According to ML-r2SCAN+rVV10, the (111) surface of SrCaLa2Ni [P4/mmm] has an E$_{vac}$ − E$_{F}$ of 2.79 eV.
According to ML-r2SCAN+rVV10 with HSE06 band edges, the MoO$_{3}$(100) (Pnma)/FeP$_{2}$(101) (Pnnm) heterointerface has a valence-band edge of the film above that of the substrate of -2.00 eV.